Surrogate-model predictions for possibly hypothetical materials (not simulated directly):

The (1 1 2) surface of Pd$_8$Y$_2$Ge in #123 was studied in ML-r²SCAN, where its work function Φ equals 4.2 eV. Within ML-r²SCAN, the (0001) surface of WC in #187 is found to have a work function Φ of 5.4 eV. Within ML-r²SCAN, the (30$\bar{3}$1) surface of AmTiSb$_4$S$_{10}$ in #186 is found to have a work function Φ of 5.4 eV. The (111) surface of BaSr3Mg2 in P4/mmm was studied in ML-r²SCAN, where its work function Φ equals 2.6 eV.